Learned estimates of DFT results for known or invented materials (not simulated directly).

At the ML-hybrid DFT (HSE06) level, triclinic V5MgO10 (space group P1, triclinic) shows an electronic dielectric constant of 5.85. According to ML-DFT (r2SCAN), amorphous Y69Si17Ta14 oxide (remark: a learned potential made the glass) has a formation energy E_f of -3.47 eV per atom. At the ML-hybrid DFT (HSE06) level, monoclinic NpBa2Na2O6 (space group C2/m, monoclinic) shows a predicted band gap of 4.21 eV. At the ML-DFT (r2SCAN) level, amorphous Se83Ta17 oxynitride with 36% N (remark: a learned potential made the glass) shows a formation energy E_f of -1.28 eV per atom. According to ML-r2SCAN+rVV10 with HSE06 band edges, tetragonal CaGeN2 (001) covered by monoclinic Al2O3 (100) has a valence band lineup (film measured from the substrate) of -2.07 eV. According to ML-DFT (r2SCAN), tetragonal CoKO (space group I-4m2, tetragonal) (remark: without LO-TO splitting) has a highest phonon wavenumber at q = 0 (without LO–TO splitting) of 726 cm⁻¹. At the ML-DFT (r2SCAN) level, SrCa4(PO4)3F (space group P63) shows an ε(0) of 10.4. At the ML-hybrid DFT (HSE06) level, monoclinic LaNbO4 (lanthanum orthoniobate) (space group P2/c, monoclinic) shows a predicted band gap of 5.05 eV. According to ML-DFT (r2SCAN), a-W-Ca (19 at.% Ca, balance W) (remark: a learned potential made the glass) has a ΔEf of 0.57 eV per atom. At the ML-DFT (r2SCAN) level, the trigonal PtAgP(10-10) surface (space group P-3m1, trigonal) shows an E_vac − EF of 4.99 eV. At the ML-DFT (r2SCAN) level, Hf/In2AsP (110) shows a specific interfacial energy of -1.19 J/m2. According to ML-DFT (r2SCAN), Ti2GaP (space group Pmma) has a predicted band gap of 0.00 eV.